formula, symmetry, case, theory, result
Ba8Ti4O15(O2), P1, temperature: 300, ML-r2SCAN, mean lattice thermal conductivity with one isotope of each element at 300 K by the Boltzmann equation in r2SCAN 0.83 W/(m K)
KCuHfTeSe2, "Cmcm, orthorhombic", -, ML-HSE06, predicted band gap 0.50 eV